Values estimated by a neural network

We ran ML-HSE on Mn2GeO4 (P-42m) and found that its estimated band gap is 2.6 eV.
We ran ML-HSE on Ca₄GeP₄ (#137) and found that its estimated band gap is 0.6 eV.
We ran ML-HSE on Na₂Sc₆Sn₃I₈ (#136) and found that its estimated band gap is 0.1 eV.
We ran ML-HSE on Li2Mg2In6AsS9 (Imma) and found that its estimated band gap is 0.0 eV.
We ran ML-DD-RSH-CAM with spin-orbit coupling on Cs₄PbO₃ (#4) and found that its estimated band gap is 4.1 eV.
We ran ML-DD-r2SCANH with spin-orbit coupling on BaC₂O₅ (barium pyrocarbonate) (#64) and found that its estimated band gap is 9.3 eV.
When Ca3ZnCu2F12 (P-1) is calculated with ML-HSE, the estimated band gap is 5.2 eV.
When Ge₂ON₂ (#62) is calculated with ML-HSE, the estimated band gap is 4.0 eV.
When Ba₂WO₃Cl₄ (#186) is calculated with ML-HSE, the estimated band gap is 4.4 eV.
We ran ML-HSE on YScPdAg (#8) and found that its estimated band gap is 0.0 eV.
We ran ML-HSEsol on Nd₂Ti₃Pd₂AgSn₃ (#44) (remark: 4f levels left out) and found that its estimated band gap is 0.1 eV.
When Na₂CaCdAs₂ (#26) is calculated with ML-HSE, the estimated band gap is 0.9 eV.
When MgIn₁₀Se₁₀S₆ (#8) is calculated with ML-HSE, the estimated band gap is 1.4 eV.
We ran ML-HSE on LiCeAgS3 (C2/m) and found that its estimated band gap is 1.3 eV.
We ran ML-HSE on Cd₆Hg₁₅Te₁₄Se₇ (#156) and found that its estimated band gap is 0.2 eV.
We ran ML-HSE on Na₃Li₃As₂ (#11) and found that its estimated band gap is 1.3 eV.